Machine-learning estimates, not calculations

| Formula | Functional | Remark | Work of separation W_sep [J/m2] |
|---|---|---|---|
| β-Mo2N(100)/rhombohedral TlSbTe2(0001) interface | ML-predicted r²SCAN+rVV10 | this method failed a lab check: work of separation | 0.86 |
| C2/m Ga2O3(100) on Fm-3m LaP(100) | ML-predicted r²SCAN+rVV10 | - | 0.69 |
| A15 Nb3Au(110)/cubic Ir(111) interface | ML-predicted r²SCAN+rVV10 | - | 5.87 |
| Cmcm SrSn(001) on P63/mmc Mg(0001) | ML-predicted r²SCAN+rVV10 | - | 0.96 |
| D03 LaMg3(111)/tetragonal V5Si3(110) interface | ML-predicted r²SCAN+rVV10 | - | 2.87 |
| SiO2(110) (I-42d)/rhombohedral Cs2O(0001) interface | ML-predicted r²SCAN+rVV10 | - | 0.55 |
| tetragonal CoSn2(101)/cubic BaSnO3(100) interface | ML-predicted r²SCAN+rVV10 | this method failed a lab check: work of separation | 1.2 |
| tetragonal TaMoN(001)/rhombohedral Bi2GeTe4(0001) interface | ML-predicted r²SCAN+rVV10 | this method failed a lab check: work of separation | 0.74 |
| P63/mcm Zr5Si3(0001) on Cccm SrGa2Te4(010) | ML-predicted r²SCAN+rVV10 | this method failed a lab check: work of separation | 1.67 |
| rhombohedral PdCoO2(01-12)/rhombohedral SrCN2(11-20) interface | ML-predicted r²SCAN+rVV10 | this method failed a lab check: work of separation | 1.42 |
| rhombohedral Bi4Se3(0001)/L12 ThRh3(111) interface | ML-predicted r²SCAN+rVV10 | - | 2.1 |
| cubic LuPd(111)/hexagonal Hf(10-10) interface | ML-predicted r²SCAN+rVV10 | - | 3.13 |
| hexagonal Zr(0001)/wurtzite-derived Mg2PN3(100) interface | ML-predicted r²SCAN+rVV10 | this method failed a lab check: work of separation | 1.95 |
| hexagonal Ru(0001)/rhombohedral SrSn2As2(0001) interface | ML-predicted r²SCAN+rVV10 | - | 1.98 |
| P42/mnm Ti2N(111) on Fm-3m Ca(110) | ML-predicted r²SCAN+rVV10 | - | 1.71 |
| orthorhombic GeAsSe(001)/trigonal Cs2PtC2(11-20) interface | ML-predicted r²SCAN+rVV10 | - | 0.57 |
| orthorhombic VB(111)/orthorhombic Fe3C(010) interface | ML-predicted r²SCAN+rVV10 | - | 5.4 |
| rhombohedral PdCoO2(0001)/orthorhombic Bi2O2S(110) interface | ML-predicted r²SCAN+rVV10 | this method failed a lab check: work of separation | 2.21 |
| zircon-type YVO4(100)/trigonal PtS2(0001) interface | ML-predicted r²SCAN+rVV10 | - | 0.36 |
| Fm-3m Ag(111) on F-43m ZnTe(100) | ML-predicted r²SCAN+rVV10 | this method failed a lab check: work of separation | 0.87 |
| orthorhombic CaTiO3(001)/cubic CsBr(110) interface | ML-predicted r²SCAN+rVV10 | - | 0.41 |
| I4/mcm Mo5Si3(100) on P4/nmm BaHCl(001) | ML-predicted r²SCAN+rVV10 | this method failed a lab check: work of separation | 0.77 |
| Pm-3n Mo3Ga(100) on Fm-3m PbSe(100) | ML-predicted r²SCAN+rVV10 | this method failed a lab check: work of separation | 2.02 |
| C15 ZrW2(110)/rutile IrO2(100) interface | ML-predicted r²SCAN+rVV10 | - | 5.94 |